formula, space group, system, theory, result
La2EuNF3, R-3m, -, ML-HSE06, estimated bandgap 0.2 eV
hexagonal Rh2Al5, "P63/mmc, #194", "pair of Al_Rh and Rh_Al antisite defects, charge: 0", ML-r2SCAN, energy cost of swapping two nearby atoms 1.9 eV